crystal  theory  remark  work of separation [J/m²]
MgO (100) on CuAlS2 (101)  ML-r2SCAN+rVV10  this method failed a lab check  0.5
I-42m Cu2ZnGeS4(103) on Fd-3m C(100)  ML-r2SCAN+rVV10  this method failed a lab check  2.2
rhombohedral Al2O3 (01-12) on AlF3 (10-14)  ML-r2SCAN+rVV10  this method failed a lab check  1.9
Sn (101) on PbSe (100)  ML-r2SCAN+rVV10  this method failed a lab check  0.6
K2Se3 (110) on BiI3 (01-12)  ML-r2SCAN+rVV10  this method failed a lab check  0.3
TiCoSb (100) on NbB2 (10-11)  ML-r2SCAN+rVV10  this method failed a lab check  2.9
Te2O5 (10-1) on Lu2O3 (100)  ML-r2SCAN+rVV10  this method failed a lab check  2.0
BaSe3 (001) on SnO2 (110)  ML-r2SCAN+rVV10  this method failed a lab check  0.8
Pd13Te3 (111) on MnPd (001)  ML-r2SCAN+rVV10  this method failed a lab check  3.6
MgBr2 (0001) on SnO (001)  ML-r2SCAN+rVV10  this method failed a lab check  0.2
ZnSiO3 (110) on CuInS2 (110)  ML-r2SCAN+rVV10  this method failed a lab check  0.8
CaSe (100) on rhombohedral Al2O3 (0001)  ML-r2SCAN+rVV10  this method failed a lab check  1.2
Mo (110) on Ga2AsSb (001) (P-4m2) [zincblende (100)]  ML-r2SCAN+rVV10  this method failed a lab check  2.6
P63/mmc Re(0001) on I4/mmm Bi2O2Te(103)  ML-r2SCAN+rVV10  this method failed a lab check  2.2
TaS2 (0001) on orthorhombic Ti3AlN (010), coincidence cell 2  ML-r2SCAN+rVV10  this method failed a lab check  3.5
F-43m TiCoSb(110) on Cmcm Ta3N5(001)  ML-r2SCAN+rVV10  this method failed a lab check  2.3
SrWO4 (101) on BAs (111)B  ML-r2SCAN+rVV10  this method failed a lab check  0.8
BaBr2 (100) on Sr2NBr (10-11)  ML-r2SCAN+rVV10  this method failed a lab check  0.5
InGaAs2 (112) [zincblende (110)] on AlAs (110)  ML-r2SCAN+rVV10  this method failed a lab check  1.7
InGaP2 (100) [zincblende (110)] on Ag2BaS2 (0001)  ML-r2SCAN+rVV10  this method failed a lab check  0.8
Zr3O (0001) on Mo (100)  ML-r2SCAN+rVV10  this method failed a lab check  4.8
NaBr (100) on rhombohedral Al2O3 (11-23), coincidence cell 4  ML-r2SCAN+rVV10  this method failed a lab check  0.9
Zr5Ge3 (10-10) on BiO2 (100)  ML-r2SCAN+rVV10  this method failed a lab check  5.1
OsAl2 (001) on ScVO4 (110)  ML-r2SCAN+rVV10  this method failed a lab check  2.0